None of the values below was calculated or measured; each is a machine-learned estimate of what the named method would yield. Some random noise has been added.

The interfacial work of separation (both surfaces relaxed, impurity retained by the one that binds it more strongly) that estimated r2SCAN assigns to Ta(110) bonded to rock salt-type BaO(110) with H at a coverage of 0.82 ML in between (remark: not checked against measurements) is 0.8 J/m2.
Property: pair binding energy (energy of the isolated neutral defects minus that of the neutral pair); system: In at a site normally held by Si directly beside the B interstitial in hafnon, HfSiO4; estimated HSE06 value: about 7.5 eV.
When an interface between CuS2 and Si(001) containing a single F interstitial (remark: an idealized interface) is treated with estimated r2SCAN, the interface segregation energy (lowest-energy interface site minus semiconductor bulk site) is -1.35 eV.
For a pair of adjacent defects in germanium comprising interstitial C and a single Na atom replacing Ge, the pair binding energy (neutral charge states, negative if unbound) at the estimated HSE06 level of theory is about 3.5 eV.
Estimated interstitial-to-cluster binding energy for one Ag atom in an interstitial position attached to the dopant-decorated vacancy S2V in Ge (remark: all defects neutral) (estimated HSE06): 3.0 eV.
The binding energy of the added interstitial that estimated HSE06 assigns to the complex formed when an interstitial B atom joins a vacancy decorated with one S on adjacent substitutional sites in Si (Fd-3m) (remark: all defects neutral) is about 5.8 eV.
Estimated HSE06 puts the interstitial detachment energy (cost of moving the added interstitial far from the cluster, all species neutral) for interstitial H trapped by a vacancy whose nearest neighbours include one Te in Ge at 1.9 eV.
For the Ag_i defect at the interface of Si(110) with an overlayer of Ti (remark: an idealized interface), the estimated r2SCAN dopant segregation energy (best interface site relative to the semiconductor interior, negative if the interface is preferred) is -2.6 eV.
The estimated HSE06 result for the pair stabilization energy (energy saved by combining two neutral defects into a neutral complex) of C substituting for O and Ca at a site normally held by La in adjacent positions in the hexagonal La2O3 lattice is 0.8 eV.
Based on estimated r2SCAN, the interfacial work of separation for the RuAl(110)/rock salt-type TiC(001) interface after the addition of H at an areal density of 8.0 nm^-2 (remark: not checked against measurements) is estimated at about 1.3 J/m².
